# Surrogate-model predictions for materials that may not exist (not calculations)

ML-r²SCAN+rVV10 predicts that triclinic Cs3Sr3AsP2 (P-1, triclinic) has a heat of formation of -0.94 eV/atom.